{"formula": "Ba2LaTaO6", "sg": "P21/c, No. 14", "case": "K-on-Ba substitution (KBa), optimal growth conditions for forming the defect", "xc": "ML-r2SCAN with HSE06 band edges", "remark": "further charges may be stable", "formation energy in the -1 charge state with the Fermi level at the valence band maximum [eV]": 2.04}